Within ML-r2SCAN+rVV10, BaIn2Se4 [Cccm, no. 66] is found to have a hole effective mass mh* of 0.97 m0.

Within ML-r2SCAN+D4, Nb7Sn3SeBr10 [P2_1/c, no. 14] is found to have an estimated bandgap of 0.06 eV.

Within ML-r2SCAN with HSE06's shift, non-crystalline La0.86B0.08Ti0.06O1.53 (remark: a learned potential made the glass; this method failed a lab check) is found to have an estimated Tauc optical gap of 4.79 eV.

Within ML-r²SCAN, Mg2CrB6(010) surface [Pbam, no. 55] is found to have an E_vac − EF of 4.21 eV.

Within ML-r2SCAN with HSE06 band edges, Zr3Cu4Si2 on top of Si (100) (remark: this method failed a lab check) is found to have a Schottky barrier Φn of 0.24 eV.

the Ca (111)/LaAlO3 (10−14) interface was studied in ML-r2SCAN+rVV10 with HSE06 band edges, where its Schottky barrier Φn equals 0.69 eV.

Within ML-HSE06, Sc2Al3H3Cl16 [P-1, no. 2] is found to have an estimated bandgap of 4.86 eV.

cesium hydride [Fm-3m, no. 225] was studied in ML-r2SCAN and r2SCAN+rVV10, where its ion-clamped dielectric constant equals 2.91.

SrCu2O3(001) surface [I4_1/amd, no. 141] (from the bulk band edges) was studied in ML-r²SCAN, where its ionisation energy equals 2.32 eV.

Within an ML model of a dielectric-dependent hybrid + spin-orbit coupling, β-Al1.5In0.5O3/β-Al0.75In0.25GaO3 on β-Ga2O3(−201) (remark: this method failed a lab check) is found to have a valence band offset of the first layer with respect to the second layer of -0.10 eV.

non-crystalline S0.43Sb0.23As0.22Ge0.12 was studied in ML-r2SCAN+D3 (remark: a learned potential made the glass), where its energy of formation (E_form) equals -0.10 eV/atom.

SrMg7Zr20O48 [R-3m, no. 166] was studied in ML-HSE06, where its ion-clamped dielectric constant equals 3.91.

non-crystalline Sc0.84Zr0.16O1.58 was studied in ML-r2SCAN with HSE06's shift (remark: a learned potential made the glass; this method failed a lab check), where its estimated Tauc optical gap equals 5.30 eV.

YCo2GaC [Cmcm, no. 63] was studied in ML-r²SCAN, where its estimated bandgap equals 0.00 eV.

Within ML-HSE06 + spin-orbit coupling, In0.25Al0.1875Ga0.5625As/AlAs0.625Sb0.375 on In0.17Ga0.83As(110) (remark: this method failed a lab check) is found to have a valence band offset of the first layer with respect to the second layer of -0.13 eV.

TaTe2 on top of SiGe (110) was studied in ML-r2SCAN with HSE06 band edges (remark: this method failed a lab check), where its Schottky barrier Φn equals 0.61 eV.

LiSb4Se7(10-11) surface [P-3m1, no. 164] was studied in ML-r2SCAN+rVV10, where its surface formation energy equals 0.35 J/m^2.

Within ML-r2SCAN with HSE06 band edges, a zirconium vacancy in zirconium dioxide [Pnma, no. 62] (in the growth environment that most promotes this defect) (remark: further charges may be stable) is found to have a defect formation energy at mid-gap of 3.25 eV.

The (01-1) surface of Li2MgZnGa2Sb2As2 [P-1] was studied in ML-r2SCAN+rVV10, where its ionisation energy equals 4.31 eV.

LiDy6CoTe3PtS10(11-20) surface [R3c, no. 161] was studied in ML-r2SCAN+rVV10 (remark: 4f levels left out), where its ionisation energy equals 4.90 eV.

LaRhCoSi2 [I-4m2, no. 119] was studied in ML-HSE06, where its estimated bandgap equals 0.00 eV.

Within ML-r²SCAN, O6CoRu [Pm-3, no. 200] is found to have an estimated bandgap of 0.00 eV.

largely disordered Pt3Cu on amorphous Al2O3 was studied in ML-r²SCAN (remark: a learned potential made the glass; this method failed a lab check), where its eWF equals 5.37 eV.

CrB-type titanium monoboride was studied in ML-r2SCAN, quasi-harmonic to first order, where its r²SCAN orientation-averaged coefficient of linear thermal expansion at 300 K equals 5.9 ppm/K.

non-crystalline Ge0.54Ti0.25Ba0.21O1.79 was studied in an ML model of a learned potential, where its mass density ρm equals 4.10 g/cm3.

Within ML-r2SCAN+rVV10, a neutral oxygen vacancy in Ba4SbO5 [I4, no. 79] (μ_O at the O-rich limit) is found to have a defect formation enthalpy ΔHf of 4.29 eV.

Interstitial rhodium in Al4SiC4 [P6_3mc, no. 186] was studied in an ML model of the study of a defect (r2SCAN, against HSE06's band edges) (remark: further charges may be stable), where its defect formation energy E_f (EF at midgap, most favorable chemical potentials) equals 5.18 eV.

Within ML-HSE06, Sr3Mn2AlO9 [P-3m1, no. 164] is found to have an estimated bandgap of 0.00 eV.

Ba2PtIn [Amm2, no. 38] was studied in ML-r²SCAN, where its plasma frequency equals 3.03 eV.

Rb6O [P6_3/m, no. 176] was studied in ML-r²SCAN, where its rigidity modulus equals 3.60 GPa.

Within ML-r2SCAN+rVV10, non-crystalline Te0.77Ge0.15In0.08 (remark: a learned potential made the glass) is found to have a formation energy relative to the pure elements of 0.01 eV/atom.

titanium ditelluride [Pbca, no. 61] was studied in ML-r2SCAN+rVV10, where its heat of formation equals -0.77 eV/atom.